Neural-network predictions for known or invented materials.

| formula | symmetry | case | theory | remark | result |
|---|---|---|---|---|---|
| NaSb₀.₅Ta₀.₅O₃/PbHfO₃ heterojunction on a (001) LaGaO₃ substrate | - | - | an ML model of a dielectric-dependent hybrid+SOC | this method failed a lab check | valence band step from the second layer to the first layer -1.58 eV |
| Ni3AgSe4 | Pm-3n | - | ML-r2SCAN | without LO-TO splitting | ω_max(Γ) 265 cm-1 |
| Zr₂Ag on AlN(0001) | - | - | ML-r2SCAN with HSE06 band edges | this method failed a lab check | Schottky barrier Φ_n 2.80 eV |
| W₃Se₂S₄ | P6̄m2, no. 187 | sulfur-site nitrogen, growth conditions most conducive to defect formation | ML-r2SCAN+rVV10 with HSE06 band edges | further charges may be stable | formation energy with the Fermi level at midgap 1.03 eV |
| AlSb₀.₆₈₇₅As₀.₃₁₂₅/Al₀.₇₅Ga₀.₂₅As₀.₈₇₅P₀.₁₂₅ heterojunction on a (001) InP substrate | - | - | ML-HSE06+SOC | this method failed a lab check | conduction band step from the first layer to the second layer -0.27 eV |
| R-3m MgAl2Se4(0001) on R-3m Bi2Te2Se(0001) | - | - | ML-r2SCAN+rVV10 | this method failed a lab check | separation work 0.22 J m-2 |
| TiGeSe2 | I-4m2 | - | ML-r2SCAN | - | plasma energy 2.31 eV |
| Cs₂Te₂ | P6̄2m, no. 189 | - | ML-r2SCAN and r2SCAN+rVV10 | - | ion-clamped dielectric constant 3.91 |
| Ni₃GeS₅ | P3m1, no. 156 | - | ML-r2SCAN+rVV10 | - | shear modulus of elasticity 36.1 GPa |
| TiO₂(110) (rutile structure)–Cu(111) interface | - | - | ML-r2SCAN+rVV10 with HSE06 band edges | - | Schottky barrier Φ_n 0.49 eV |
| KCuCl₃ | C2/c, no. 15 | - | ML-r2SCAN | - | effective mass of holes 7.5 m_0 |
| MoN(101̄1) (δ-MoN structure)–Bi(0001) interface | - | - | ML-r2SCAN+rVV10 | this method failed a lab check | ideal work of separation (W_sep) 1.29 J m-2 |